NaAg2Br2Cl [Cmc21] / ML-r2SCAN+rVV10 / predicted bandgap energy: 2.15 eV
ordered AgZn2CdInTe0.5S4.5 [C2] / ML-r2SCAN+rVV10 / predicted bandgap energy: 1.17 eV